These calculated values have been blurred a little, so none is exact

## ordered Hf0.5Zr0.5O2 (Pc), complex formed by substitutional Ta on the Hf site and substitutional Mg on the Hf site, ordered alloy
approximate DFT-HSE06 results
remark: the host may rearrange around Mg_Hf–Ta_Hf(+1)
donor ionization energy (0/+): 4.42 eV